Estimates, from a fitted model

Columns: ML-estimated modulus of compression [GPa]; ML-estimated Debye temperature θ_D [kelvin]; ML-estimated enthalpy of formation from the elements [eV/atom]
MgIrO₃ (magnesium iridium oxide), 192 452 -1.7
YZnPt, 108 232 -0.9
Ga₇Cl₅ (gallium chloride) [P1̄], 19.9 198 -0.79
In₄Bi₂O₉ (indium bismuth oxide) [Pbam], 115 343 -1.7
NbCeTiV, 84 194 -0.02
CaP₆ (calcium phosphide), 40.9 359 -0.40
GeC₀.₇₁₇Se₀.₃B₀.₀₁₅, 39.8 292 0.28
Ba3P3.84As0.16O13, 56 346 -3.0
BaC₀.₉Ge₀.₁O₃, 52 323 -2.5
Cs₄Gd₂O₅ (cesium gadolinium oxide), 42.8 195 -2.5
YCdPSe, 64 269 -1.3
Ca₂CoReO₆ (calcium cobalt rhenium oxide), 171 453 -2.4
CsCaHgF₅ (cesium calcium mercury fluoride), 43.6 205 -2.9
SmLaO3, 136 388 -3.8
Ti₈Cr₆Ga₃N₉ (titanium chromium gallium nitride), 212 615 -1.2
CaH₃.₉K₀.₁SO₆, 40.5 381 -1.8